Surrogate-model predictions

alpha-Al2O3 in R-3c, interstitial Cl next to interstitial Na by ML-estimated HSE -> binding energy (positive if they attract) (Cl_i(+1) + Na_i(+1) → Cl_i–Na_i(+2)) 0.03 eV
wurtzite aluminium nitride, tellurium dopant on a nitrogen site complexed with hydrogen in an interstitial position by ML-estimated HSE -> binding energy (positive if they attract) (Te_N(+1) + H_i(+1) → Te_N–H_i(+2)) -0.05 eV
wurtzite zinc monoxide in P63mc, sulfur dopant on an oxygen site complexed with a selenium dopant on an oxygen site by estimated HSE -> binding energy (positive if they attract) (S_O(0) + Se_O(+2) → S_O–Se_O(+2)) 0.64 eV
4H-carborundum, arsenic dopant on a carbon site complexed with a beryllium dopant on a silicon site by estimated HSE -> binding energy (positive if they attract) (As_C(+1) + Be_Si(-1) → As_C–Be_Si(0)) 1.52 eV
sinoite (disilicon dinitride oxide), sulfur dopant on a nitrogen site complexed with chromium in an interstitial position by surrogate HSE -> binding energy (positive if they attract) (between neutral defects) 1.06 eV
c-diindium trioxide, magnesium dopant on an indium site complexed with an yttrium dopant on an indium site by ML-HSE -> binding energy (positive if they attract) (Fermi level at the host's own trapped hole's level) 0.21 eV
α-quartz SiO2 in P3221, Fe on Si's site next to interstitial H by ML-estimated HSE -> binding energy (positive if they attract) (Fermi level at the conduction band's bottom) -0.78 eV
alpha-quartz GeO2 in P3121, Zn on Ge's site next to Zn on Ge's site by surrogate HSE -> binding energy (positive if they attract) (Zn_Ge(-2) + Zn_Ge(-2) → Zn_Ge–Zn_Ge(-4)) -2.26 eV
C in Fd-3m, Ti on C's site next to interstitial Fe by estimated HSE -> binding energy (positive if they attract) (Fermi level at the conduction band's bottom) 1.82 eV
zinc-blende ZnTe, selenium dopant on a tellurium site complexed with a tungsten dopant on a zinc site by ML-HSE -> binding energy (positive if they attract) (Se_Te(0) + W_Zn(+1) → Se_Te–W_Zn(+1)) 0.24 eV
cubic zinc monosulfide, carbon dopant on a sulfur site complexed with carbon in an interstitial position by estimated HSE -> binding energy (positive if they attract) (between neutral defects) 4.07 eV
wurtzite gallium mononitride in P63mc, indium dopant on a gallium site complexed with chromium in an interstitial position by ML-estimated HSE -> binding energy (positive if they attract) (Fermi level at mid-gap) 0.1 eV
CuAu-type InGaAs2, yttrium dopant on a gallium site complexed with potassium in an interstitial position, an ordered alloy by ML-predicted HSE -> binding energy (positive if they attract) (between neutral defects) 0.09 eV
monoclinic zirconium(IV) oxide in P21/c, sulfur dopant on an oxygen site complexed with an oxygen self-interstitial by ML-predicted HSE -> binding energy (positive if they attract) (S_O(+6) + O_i(0) → S_O–O_i(+6)) 2.41 eV
ZB indium monophosphide, beryllium dopant on an indium site complexed with a tantalum dopant on an indium site by surrogate HSE -> binding energy (positive if they attract) (Be_In(-1) + Ta_In(+1) → Be_In–Ta_In(0)) 0.31 eV
ferroelectric orthorhombic hafnium(IV) oxide, indium dopant on a hafnium site complexed with a silicon dopant on a hafnium site by estimated HSE -> binding energy (positive if they attract) (between neutral defects) 0.81 eV